# Approximate values from a learned model (not simulated directly)

With ML-r2SCAN, we obtain for amorphous SiO2/HfO2 with a mixed-oxide dipole layer (75% Sn, 25% Ho) (remark: a learned potential made the glass; this method failed a lab check; the HfO2 is largely crystalline) a change in threshold voltage of -0.090 V. With ML-r2SCAN, we obtain for an amorphous SiO2/HfO2 gate stack with GeO_x dipole layer (remark: a learned potential made the glass; this method failed a lab check; the HfO2 is largely crystalline) a change in threshold voltage of -0.060 V. Calculations on amorphous SiO2/HfO2 with a mixed-oxide dipole layer (75% V, 25% Ge) with ML-r2SCAN (remark: a learned potential made the glass; this method failed a lab check; the HfO2 is largely crystalline) yield a change in threshold voltage of -0.189 V. Calculations on amorphous SiO2/HfO2 with a mixed-oxide dipole layer (50% Cs, 50% Gd) with ML-r2SCAN (remark: a learned potential made the glass; this method failed a lab check; the HfO2 is largely crystalline) yield a change in threshold voltage of -1.185 V. Calculations on amorphous SiO2/HfO2 with an oxide layer of 75% Lu and 25% Be with ML-r2SCAN (remark: a learned potential made the glass; this method failed a lab check; the HfO2 is largely crystalline) yield a change in threshold voltage of -0.202 V. With ML-r2SCAN, we obtain for the a-SiO2/a-HfO2 heterostructure with a ternary oxide interlayer of 50 cation% P and 50 cation% Nb at a cation sheet density of 10.9×10¹⁴ cm⁻² (remark: a learned potential made the glass; this method failed a lab check; the HfO2 is largely crystalline) a change in threshold voltage of -0.392 V. Calculations on amorphous SiO2/HfO2 with a mixed-oxide dipole layer (75% Sr, 25% Dy) with ML-r2SCAN (remark: a learned potential made the glass; this method failed a lab check; the HfO2 is largely crystalline) yield a change in threshold voltage of -1.004 V. Calculations on amorphous SiO2/HfO2 with a mixed-oxide dipole layer (75% Ba, 25% Sc) with ML-r2SCAN (remark: a learned potential made the glass; this method failed a lab check; the HfO2 is largely crystalline) yield a change in threshold voltage of -1.135 V. Calculations on amorphous SiO2/HfO2 with a mixed-oxide dipole layer (50% Ce, 50% Ta) with ML-r2SCAN (remark: a learned potential made the glass; this method failed a lab check; the HfO2 is largely crystalline) yield a change in threshold voltage of -0.438 V. Calculations on amorphous SiO2/HfO2 with a mixed-oxide dipole layer (50% Gd, 50% La) with ML-r2SCAN (remark: a learned potential made the glass; this method failed a lab check; the HfO2 is largely crystalline) yield a change in threshold voltage of -0.561 V. With ML-r2SCAN, we obtain for an amorphous SiO2/HfO2 gate stack with SnO_x dipole layer (remark: a learned potential made the glass; this method failed a lab check; the HfO2 is largely crystalline) a change in threshold voltage of -0.016 V. With ML-r2SCAN, we obtain for amorphous SiO2/HfO2 with a mixed-oxide dipole layer (50% Bi, 50% Sr) (remark: a learned potential made the glass; this method failed a lab check; the HfO2 is largely crystalline) a change in threshold voltage of -1.039 V.